RbLiAgAlSnS5 [P2221], (100) surface by ML-r²SCAN → ionization potential 5.18 eV